## rhombohedral Pb4Ni3Y4 (R3)
ML-DFT-r2SCAN results
bulk modulus: 75 GPa

## CrNi2Ir (Imma)
ML-DFT-r2SCAN results
estimated band gap: 0.00 eV

## non-crystalline Fe57Co15Al15B13 (at.%)
ML-DFT-r2SCAN results
remark: a learned potential made the glass; the modulus is about 15% above a fully relaxed glass's
Young's modulus: 155 GPa

## orthorhombic FeGeF4 (Pmn2_1)
ML-r2SCAN+U and HSE06 results
electronic permittivity: 2.60